At the ML-HSE06 on a learned potential's paths level, Ag vacancy hopping in tetragonal AgMg2GaS4 in I-42m (ion charge: 1, path: the easiest) shows a migration barrier of 1.34 eV.